Learned estimates of DFT results for real and hypothetical materials:

formula, functional, remark, work of separation per unit area [J/m²]
tetragonal WSi2(001)/hexagonal LaZn5(10-10), ML-r²SCAN+rVV10, this method failed a lab check, 2.93
cubic HfRu(100)/monoclinic HfZrO4(001) [ferroelectric hafnia (100)], ML-r²SCAN+rVV10, this method failed a lab check, 2.75
cubic NaCl(110)/cubic MgTe2(110), ML-r²SCAN+rVV10, this method failed a lab check, 0.49
"P-4m2 AlInP2(100) [zincblende (110)] on Fm-3m Cu(110), fit 2", ML-r²SCAN+rVV10, this method failed a lab check, 2.17
cubic Rh(110)/hexagonal SrAs(10-10), ML-r²SCAN+rVV10, this method failed a lab check, 2.77
tetragonal Nb3B2(110)/trigonal Ge2Sb2Te5(0001), ML-r²SCAN+rVV10, this method failed a lab check, 2.41
tetragonal WO3(001)/orthorhombic ThSe2(001), ML-r²SCAN+rVV10, this method failed a lab check, 0.82
"hexagonal MoTe2(0001)/hexagonal ZnO(0001)B, fit 3", ML-r²SCAN+rVV10, this method failed a lab check, 0.66